ML estimates for materials that may not exist (not simulated directly):

Task: estimate the ML-HSE06 result for LaLiTe2 (R-3m).
Answer: estimated direct band gap 2.6 eV

Task: estimate the ML-r²SCAN result for BiRu4Sr (F-43m).
Answer: dip reflectivity R_dip 56 %